ML-r2SCAN gives Pt₅TiSi (Cm, No. 8) a bulk modulus of 237 GPa.
ML-r2SCAN predicts that ScZnNaF₆ (P3̄1c, No. 163) (temp. 300 K) has an isotopically pure lattice thermal conductivity of 2.26 W/(m K).
ML-r2SCAN+rVV10 with HSE06 band edges predicts that the point defect Liᵢ in V₂O₅ (Pnma, No. 62) (remark: further charges may be stable) has a transition level above valence band (+1/0) of 2.97 eV.
ML-r2SCAN predicts that the (010) surface of NaPr2OsO6 (P21/c) (from the bulk band edges) (remark: 4f levels left out) has an ionization potential of 4.88 eV.
ML-r2SCAN gives YHS (P6̄m2, No. 187) a hole mass of 0.319 m_e.
ML-r2SCAN predicts that the (0001) surface plane of Zn₈PdMg₃ (R3m, No. 160) has an adsorption energy of H2O by r2SCAN of -0.68 eV.
ML-r2SCAN gives beta-FeSi₂ a mean lattice thermal conductivity with one isotope of each element at 300 K by the Boltzmann equation in r2SCAN of 27.5 W/(m K).
ML-r2SCAN gives LaScFe4Ga2 (P-6m2) a plasma frequency of 3.22 eV.
ML-DD-RSH-CAM predicts that Si on Al's site in Al3Ga2BiB2S12 (P21/c) (remark: further charges may be stable) has a transition level above valence band (0/-1) of 3.16 eV.
ML-r2SCAN+rVV10 predicts that amorphous Hf93Y7 oxynitride with 6% N (remark: a learned potential made the glass) has a formation energy of -3.62 eV/atom.
ML-r2SCAN predicts that CdIr on amorphous HfO2 (remark: a learned potential made the glass) has a unrelaxed work of separation of 0.88 J/m².
ML-r2SCAN+U predicts that the point defect V_O⁰ in Cu₅GeO₁₀Al₂ (Pmc2₁, No. 26) (O-rich conditions) has a defect formation energy of 2.84 eV.